# Surrogate-model predictions for possibly hypothetical materials

Crystal	Symmetry	System	Theory	Remark	Result
Ce4Pt4Si3	C2/c	-	ML-r²SCAN	-	predicted E_g 0.0 eV
amorphous Ti-B-Ga-O (cation ratio Ti:B:Ga = 42:35:23)	-	-	ML-r2SCAN with HSE06's shift	a learned potential made the glass; this method failed a lab check	predicted optical band gap E_g from the Tauc plot 4.3 eV
In3Zr on amorphous Al2O3	-	-	ML-r²SCAN	a learned potential made the glass; this method failed a lab check	effective work function 4.0 eV
Mn2(AsO4)(PO4)	P3221	-	ML-r²SCAN	-	high-frequency dielectric constant ε_∞ (r2SCAN) 3.3
C14H34Al18FeOS4	P1	-	ML-r2SCAN+rVV10	-	ΔE_f -0.3 eV per atom
Yb3Gd3MnCoO2	P21/m	-	ML-r2SCAN+rVV10	-	G-modulus 38 GPa
CuPd3	R-3m	(0001)-oriented surface	ML-RPBE	-	DFT (RPBE) adsorption energy for H* -0.4 eV
As8Se3S9	P-1	S and Se on each other's sites, charge: 0	ML-r2SCAN+rVV10	-	E_f (close antisite pair) 0.0 eV
CaRu3Ta4	R-3m	-	ML-r²SCAN	-	ΔE_f -0.2 eV per atom
crystalline Hf3WN4/amorphous SiO2 stack	-	-	ML-r²SCAN	a learned potential made the glass	work of adhesion W_ad for rigid separation 0.6 J/m^2
Mg2Sn5Ga	Pbam	-	ML-r²SCAN	-	free-carrier plasma frequency 6.9 eV
Mo3TeS5	Cmc21	interstitial H	an ML model of the study of a defect (r2SCAN+rVV10, against HSE06's band edges)	further charges may be stable	defect formation energy at mid-gap under the most favorable growth conditions 1.7 eV